Q: What does ML-DFT (r2SCAN) give for Mg2Cu2Ru3 (space group Cmcm)?
A: The smallest principal value of unscreened ħω_p is 2.25 eV.

Q: What does ML-DFT (r2SCAN) give for Ga₄VMn (space group P4/mmm)?
A: The volume-normalized absorption cross section of a small nanosphere in water (400–700 nm) is 9.7 μm²/μm³.